None of the values below was calculated or measured; each is a machine-learned estimate of what the named method would yield. Some random noise has been added.

Next is Fe(110) in contact with PdCoO₂(011̄2) (delafossite structure) across an interface containing H at a coverage of 2/3 ML (remark: not checked against measurements), where estimated r2SCAN puts the relaxed work of adhesion at 1.43 J m⁻².
Turning to the Ce(111)/Sr-terminated SrHfO₃(101) (orthorhombic perovskite structure) interface with a sheet density of 1.1e15 Zr atoms per cm² (remark: this method failed a lab check: a work of adhesion's change between two substrates), the estimated r2SCAN+rVV10 relaxed work of separation amounts to 2.07 J m⁻².
With exchange and correlation described by estimated r2SCAN, the work of separation (relaxed, with the impurity staying on whichever surface gives the lower energy) for In(101) in contact with VC(001) (rock salt structure) across an interface containing N at 4.7 atoms per nm² (remark: not checked against measurements) is 0.5 J m⁻².
System: the Na(110)/Sc₂O₃(110) (bixbyite structure) interface after the addition of 11.0 N atoms per square nanometre (remark: this method failed a lab check: a work of adhesion's change between two substrates); functional: estimated r2SCAN+rVV10; interfacial work of separation: 1.1 J m⁻².
Turning to an interface holding 13.4 atoms of O per square nanometre between Cu(111) and LiF(110) (rock salt structure) (remark: not checked against measurements), the estimated r2SCAN relaxed work of separation (impurity left on the energetically preferred surface) amounts to 0.5 J m⁻².
